Estimated by a model fitted to DFT

Crystal & Method & Remark & Work of separation [J/m²] \\
\hline
P63/mmc Ti(0001) on R-3m RbPrSe2(0001) & surrogate r2SCAN+rVV10 & this method failed a lab check: work of separation & 0.45 \\
Na2O(111) (antifluorite type)–Al(111) interface & surrogate r2SCAN+rVV10 & this method failed a lab check: a work of adhesion's change between two substrates & 0.39 \\
bcc Nb(110) on a cubic GaP(110) substrate & surrogate r2SCAN+rVV10 & this method failed a lab check: work of separation & 3 \\
cubic V3Ge(100) on a cubic ScAuSn(100) substrate & surrogate r2SCAN+rVV10 & this method failed a lab check: work of separation & 2.92 \\
orthorhombic Ag3Sn(021) on a face-centered cubic Ni(100) substrate & surrogate r2SCAN+rVV10 & - & 3.12 \\
marcasite-type CuSe2(010) on a β-W(110) substrate & surrogate r2SCAN+rVV10 & - & 3.72 \\
Pnma PdGe(111) on Cmcm TlI(111) & surrogate r2SCAN+rVV10 & this method failed a lab check: work of separation & 0.89 \\
cubic Pd13Te3(100) on a marcasite-type NiSb2(101) substrate & surrogate r2SCAN+rVV10 & - & 2.34 \\
monoclinic Ir4Si5(001) on an AlB2-type YbSi2(10-11) substrate & surrogate r2SCAN+rVV10 & - & 2.27 \\
TaN-ended Ta2N(10−11) (ε-Fe2N type)–Sc(0001) interface & surrogate r2SCAN+rVV10 & this method has passed no lab check, and failed one on pairs that react & 3.48 \\
Fd-3m ScNi2(100) on P6/mmm YB2(10-11) & surrogate r2SCAN+rVV10 & - & 3.43 \\
Pm-3m YZn(110) on Pnma Ir2Si(100) & surrogate r2SCAN+rVV10 & - & 4.34 \\